Output of a DFT surrogate.

[ML-r²SCAN+rVV10] Cu(111) on Al-ended Nb2AlC(0001) (211 MAX structure) (remark: this method failed a lab check): interfacial work of separation = 3.54 J m⁻²